compound, theory, remark, Young modulus [GPa]
amorphous C94Al6 at 3.311 g/cm³, ML-r2SCAN+rVV10, a learned potential made the glass, 704
glassy Se65Sn28Y7, ML-r2SCAN+rVV10, a learned potential made the glass, 27
glassy B0.69Na0.21Ti0.1O1.34, ML-r2SCAN+rVV10, a learned potential made the glass, 41
melt-quenched amorphous Si29W71, ML-r2SCAN meta-GGA, a learned potential made the glass; the modulus is about 15% above a fully relaxed glass's, 234
amorphous Ta95Ni5 oxynitride with 49% N, ML-r2SCAN+rVV10, a learned potential made the glass, 142
melt-quenched amorphous B15Co6Fe79, ML-r2SCAN meta-GGA, a learned potential made the glass; the modulus is about 15% above a fully relaxed glass's, 165
glassy As22Ge28Te50, ML-r2SCAN+rVV10, a learned potential made the glass, 23
glassy B38Co13Si49, ML-r2SCAN meta-GGA, a learned potential made the glass; the modulus is about 15% above a fully relaxed glass's, 134
amorphous Al76Ba15La9 oxynitride with 32% N, ML-r2SCAN+rVV10, a learned potential made the glass, 117
melt-quenched amorphous B27Mo19W54, ML-r2SCAN meta-GGA, a learned potential made the glass; the modulus is about 15% above a fully relaxed glass's, 267
glassy As23Se32Te45, ML-r2SCAN+rVV10, a learned potential made the glass, 17
amorphous Mo78Ti15La7, ML-r2SCAN meta-GGA, a learned potential made the glass; the modulus is about 15% above a fully relaxed glass's, 112